Surrogate-model predictions

Task: estimate the ML-r2SCAN result for Fe_Ti with a neighbouring V_Ti [-3] in TiO2 [I41/amd] (anatase).
Answer: rate-limiting migration barrier 2.26 eV

Q: What does ML-estimated r2SCAN give for the interstitial Be atom with charge +2 in WSe2 (bulk 2H)?
A: The hopping barrier for long-range diffusion is 0.8 eV.

Q: What does ML-HSE06 give for migration of interstitial tungsten in SiC [P63mc] (4H, charge +1)?
A: The kinetic barrier to long-range diffusion is 2.71 eV.

Q: What does estimated r2SCAN give for interstitial C with charge -2 in tetragonal ZrO2?
A: The migration barrier is 1.55 eV.